{"formula": "BiTcO4", "sg": "Cmcm", "xc": "ML-hybrid DFT (HSE06)", "predicted band-gap energy [eV]": 0.1}
{"formula": "As10In2K6Lu3Na3Sr3", "sg": "P1, #1", "xc": "ML-hybrid DFT (HSE06)", "predicted band-gap energy [eV]": 1.6}
{"formula": "Ag2Ca2GaO12V3", "sg": "Cc, #9", "xc": "ML-hybrid DFT (HSE06)", "predicted band-gap energy [eV]": 3.7}
{"formula": "yttrium scandate", "sg": "Pnma, #62", "xc": "ML-hybrid DFT (HSE06)", "predicted band-gap energy [eV]": 6.4}
{"formula": "Sr2AlTe2O6N", "sg": "P-421m", "xc": "ML-hybrid DFT (HSE06)", "predicted band-gap energy [eV]": 3.4}
{"formula": "Nb7Te24PdW4", "sg": "Amm2", "xc": "ML-hybrid DFT (HSE06)", "predicted band-gap energy [eV]": 0.0}
{"formula": "Be2Se3Zn", "sg": "Cmc21, #36", "xc": "ML-evGW0", "predicted band-gap energy [eV]": 4.7}
{"formula": "F8KLiO2PdTe", "sg": "P-1, #2", "xc": "ML-hybrid DFT (HSE06)", "predicted band-gap energy [eV]": 3.8}